Estimated by a model fitted to DFT

{"compound": "P-3m1 TiTe2(0001) on R-3m RbTmS2(0001)", "method": "ML-predicted r²SCAN+rVV10", "remark": "this method failed a lab check: work of separation", "work of separation W_sep [J/m^2]": 0.28}
{"compound": "Pnma Ru2Si(010) on I4/m Zr5Te4(110)", "method": "ML-predicted r²SCAN+rVV10", "work of separation W_sep [J/m^2]": 2.04}
{"compound": "Cmcm NaAlF4(010) on F-43m HoNiSb(110)", "method": "ML-predicted r²SCAN+rVV10", "work of separation W_sep [J/m^2]": 0.52}
{"compound": "Pa-3 CoS2(100) on Fm-3m MgSe(100)", "method": "ML-predicted r²SCAN+rVV10", "remark": "this method failed a lab check: work of separation", "work of separation W_sep [J/m^2]": 0.62}
{"compound": "Mg(10-10) with a Li(100) overlayer", "method": "ML-predicted r²SCAN+rVV10", "work of separation W_sep [J/m^2]": 1.1}
{"compound": "IrSi(011)/Co(0001) interface", "method": "ML-predicted r²SCAN+rVV10", "remark": "this method has passed no lab check, and failed one on pairs that react", "work of separation W_sep [J/m^2]": 3.52}
{"compound": "Co2Si(101) with a Bi3Se4(0001) overlayer", "method": "ML-predicted r²SCAN+rVV10", "work of separation W_sep [J/m^2]": 2.13}
{"compound": "CuAl2(110) with a Ti(0001) overlayer", "method": "ML-predicted r²SCAN+rVV10", "work of separation W_sep [J/m^2]": 3.59}
{"compound": "FeNi(101) with a Pd4S(110) overlayer", "method": "ML-predicted r²SCAN+rVV10", "work of separation W_sep [J/m^2]": 3.51}
{"compound": "YSi(001) with a Mo2N(001) overlayer", "method": "ML-predicted r²SCAN+rVV10", "work of separation W_sep [J/m^2]": 2.43}
{"compound": "LuMg(110) with a Pd(111) overlayer", "method": "ML-predicted r²SCAN+rVV10", "work of separation W_sep [J/m^2]": 4.61}
{"compound": "P41212 TeO2(101) on P2/c ZnWO4(010)", "method": "ML-predicted r²SCAN+rVV10", "work of separation W_sep [J/m^2]": 0.57}